# Predictions of a model fitted to DFT for real and hypothetical materials (not first-principles results)

ML-r2SCAN meta-GGA run on Na2SiSb2 [Ibam] finished: ΔHf = -0.3 eV atom⁻¹